Estimates, from a fitted model

# ML-estimated index of refraction; ML-estimated Debye temperature [K]; ML-estimated band gap [eV]; ML-estimated atomic volume [Å³ per atom]
H2Ba2(SO4)3: 1.6 311 7.89 13.25
Cs2Zn2Cr3O12: 1.9 251 2.25 17.45
Li2H2MoO5: 1.6 358 4.69 11.97
TmBr3 (thulium(III) bromide) (R-3, No. 148): 1.9 139 5.07 33.5
Na6Ag3B2Cl3O15: 1.6 279 4.09 13.64
Cs0.5Rb0.5Br: 1.6 138 6.89 40.7
Ca0.5Sr0.5Br2O6: 1.7 274 5.22 15.65
Na2ZnS2O14H12: 1.5 384 6.56 9.64
H6Mg2C4SeO16: 1.5 434 5.64 10.26
La(AlO2)3 (C2/c, No. 15): 1.8 581 6.44 11.99
Ag2CuS2O14H12: 1.6 306 3.10 9.54
Rb2Sn0.5Pb0.5I6: 2.2 102 1.50 44.0
Dy2GeSe4: 3.1 227 1.42 25.6
Cs15Ba4Si3TeP11: 2.6 134 1.41 37.1
Cu0.99Mg0.01I: 2.3 166 3.07 28.2
TeH8Br6N2: 2.0 165 2.35 17.97
Cs2Fe2Se3O12: 1.8 267 2.48 16.50
Mg2SiS4 (R-3, No. 148): 2.2 417 4.23 19.87
Ba3CoGaO6: 2.0 324 2.02 15.85
Ca4Re2MgO12: 2.2 460 2.54 12.02
SrZn3Mo4O16: 1.9 346 3.67 14.56
Pb0.591Cu0.0166Cd0.2604Sr0.132F2 (Fm-3m, No. 225): 1.7 250 4.87 15.73
Ba0.59Zn0.41SeO3 (Pnma): 1.8 274 4.71 16.37
LiH16Cl3O11: 1.5 325 6.67 10.17
K2Al3PO8: 1.5 480 6.92 14.53
InSCl3O2: 1.7 169 3.98 23.1
SrP2S6: 2.2 244 3.32 23.7
LiBi3O5: 2.4 225 2.69 15.76
Mg4Nb6Bi8O31: 2.4 363 3.39 13.00
K2Zn2H4C6O14: 1.6 350 4.29 11.48
La0.99Y0.01VO4: 2.0 380 3.43 13.97
K3Ga3Bi4S6O24: 1.9 306 3.74 14.56